- Ni₂MnC₂O₆ in P2₁/c, #14: ML-HSE ΔH_f -1.50 eV per atom
- amorphous As–Te–Se (61 at.% As, 7 at.% Te and 32 at.% Se): ML-r²SCAN+D3 (remark: a learned potential made the glass) formation energy E_f 0.06 eV per atom
- La in P6₃/mmc, #194, dilute Mg dopant: ML-r²SCAN solution energy referenced to the solute's elemental chemical potential -0.10 eV
- In₄Ba₅Sb₆ (001) in Pmmn, #59, from the bulk band edges: ML-r²SCAN+rVV10 IP 3.37 eV
- YTi₄Si₃Sn₅ in R3m, #160: ML-r²SCAN predicted band-gap energy 0.00 eV
- W₂VFeO₈ in P2/c, #13: ML-r²SCAN+U predicted band-gap energy 0.95 eV
- BaP₂O₆ (001) in P2₁2₁2₁, #19, from the bulk band edges: ML-HSE IP 8.54 eV
- URb₂Cs₃O₆ in C2/m, #12, vacancy-mediated Cs self-diffusion, path: the easiest: ML-r²SCAN on a learned potential's paths activation energy for migration 0.66 eV
- amorphous AlKMgSiOx (Al:K:Mg:Si = 73:12:8:7): ML-r²SCAN+rVV10 (remark: a learned potential made the glass) E 107 GPa
- YKCs₂As₂ in Ibam, #72: ML-r²SCAN+rVV10 hole effective mass 0.99 m0
- Ti₇Zr₅O₂₄ in P2, #3, Ti-site vacancy, optimal growth conditions for forming the defect: ML-r²SCAN with HSE06 band edges (remark: further charges may be stable) midgap formation energy 3.84 eV
- Tc₂MnTlO₈ (001) in C2/m, #12: ML-r²SCAN surface energy γ 0.12 J/m^2
- IrH₃F₆ in Im-3, #204: ML-r²SCAN+rVV10 ΔH_f -1.57 eV per atom
- PtBaP in P2₁3, #198: ML-r²SCAN ω_p 1.52 eV
- C₂₆Na₂₆O₈ in P-1, #2: ML-r²SCAN+rVV10 predicted band-gap energy 0.00 eV
- crystalline V₃WN₄–amorphous Al₂O₃ interface, with 7 O/nm² at the interface: ML-r²SCAN (remark: a learned potential made the glass; this method failed a lab check) WF_eff 6.06 eV
- cubic TiN(100)/hexagonal LiPd(10-10) stack: ML-r²SCAN+rVV10 (remark: this method failed a lab check) work of separation (WoS) 2.06 J/m^2
- AlLiBPN₄ in I-4, #82: ML-HSE predicted band-gap energy 4.82 eV
- BaSi on Ga2AsP(110): ML-r²SCAN with HSE06 band edges (remark: this method failed a lab check) n-type Schottky barrier 1.04 eV
- amorphous Ge26Si6Te43Se25: ML-r²SCAN+D3 (remark: a learned potential made the glass) predicted bandgap without tail states 1.14 eV
- Rh₃CsS₅ in C2/m, #12, Cs_Rh + Rh_Cs antisite pair, charge: 0: ML-r²SCAN+rVV10 energy cost of swapping two nearby atoms 5.64 eV
- AlGaO₃ in Pna2₁, #33, F substitutional on O: ML-r²SCAN with HSE06 band edges (remark: further charges may be stable) trap level E_t − E_v (+/0) 5.22 eV
- RhLuGe (100) in Pnma, #62: ML-r²SCAN workfunction 2.80 eV
- VMn₄O₁₀ in P4₂/mnm, #136: ML-r²SCAN+U predicted band-gap energy 0.33 eV
- amorphous Co–La–Ni–B (46 at.% Co, 21 at.% La, 5 at.% Ni and 28 at.% B): ML-r²SCAN (remark: a learned potential made the glass; the modulus is about 15% above a fully relaxed glass's) E 89 GPa
- P21/m MoTe2(001) on I-42d AgGaSe2(110): ML-r²SCAN+rVV10 with HSE06 band edges (remark: this method failed a lab check) n-type Schottky barrier 0.32 eV
- SrVO3 on AlGaN2(000-1): ML-r²SCAN γ_int -1.03 J/m^2
- TiRb₂O₃ in Cmcm, #63: ML-r²SCAN hole effective mass 2.99 m0
- amorphous SiO2/HfO2 with an oxide layer of 75% Zr and 25% Mg: ML-r²SCAN (remark: a learned potential made the glass; this method failed a lab check; the HfO2 is largely crystalline) threshold voltage shift ΔV_th -0.137 V
- Ga36IrS18Se17 in P3m1: ML-r²SCAN+rVV10 bulk elastic modulus 37.3 GPa
- Y₃Si₅/GaN(10-10) interface: ML-r²SCAN with HSE06 band edges (remark: this method failed a lab check) n-type Schottky barrier 0.70 eV
- ZnCdSe (Zn fraction 0.375)/Al₀.₃₇₅Ga₀.₆₂₅As₀.₂₅Sb₀.₇₅ heterostructure on Zn₀.₃₇₅Cd₀.₆₂₅Se(001): ML-HSE06 + spin-orbit coupling (remark: this method failed a lab check) VBM of Zn₀.₃₇₅Cd₀.₆₂₅Se relative to Al₀.₃₇₅Ga₀.₆₂₅As₀.₂₅Sb₀.₇₅ -1.32 eV